Values estimated by a neural network for materials that may not exist (not first-principles results).

crystal; symmetry; case; functional; remark; ΔEf of the defect at midgap under optimal growth conditions for its formation [eV]
cubic Sc3YO6; Ia-3, cubic; Cr_Sc center; an ML model of the study of a defect (r²SCAN, against HSE06's band edges); further charges may be stable; 0.69